Estimates from a network trained on simulations for materials that may not exist (not first-principles results)

With ML-r²SCAN+U shifted to the HSE06 gap, we obtain for InCrBi2O6 (space group P1) a long-wavelength birefringence of 0.066. Calculations on PbBi2Ta2O9 (space group I4/mmm) with ML-HSE06 yield a predicted direct band gap of 3.86 eV.